Estimates for ideal, clean interfaces

estimated r2SCAN+rVV10 gives P4/nmm Ba2OTe(001) on Fm-3m Tl2PtCl6(100) a W_sep of 0.4 J/m2.
estimated r2SCAN+rVV10 gives a RhSi(100)/ThO2(111) stack (remark: this method failed a lab check: work of separation) a W_sep of 1.1 J/m2.
estimated r2SCAN+rVV10 predicts that an AcH2(111)/Ta2N(0001) stack has a W_sep of 2.5 J/m2.
estimated r2SCAN+rVV10 gives Fm-3m ZrC(100) on Immm V3B4(001) a W_sep of 3.8 J/m2.
estimated r2SCAN+rVV10 gives a MgF2(110)/PbTe(110) stack a W_sep of 0.5 J/m2.
estimated r2SCAN+rVV10 gives a Cu(111)/Nb2B3(010) stack a W_sep of 3.7 J/m2.
estimated r2SCAN+rVV10 gives a GaAs(111)B/Ag2BaSnS4(100) stack a W_sep of 0.7 J/m2.
estimated r2SCAN+rVV10 gives a Pd3S(110)/Ti2GaN(10-10) stack a W_sep of 2.4 J/m2.
estimated r2SCAN+rVV10 predicts that a Ca(100)/Y2BiO2(103) stack has a W_sep of 1.4 J/m2.
estimated r2SCAN+rVV10 predicts that a LaZn(100)/Sr2Nb5O9(001) stack has a W_sep of 2.2 J/m2.
estimated r2SCAN+rVV10 gives a TiNiSn(110)/tetragonal PbTiO3(100) stack a W_sep of 1.8 J/m2.
estimated r2SCAN+rVV10 predicts that Fm-3m Pd(100) on Pm-3m ScRh3(111) has a W_sep of 4 J/m2.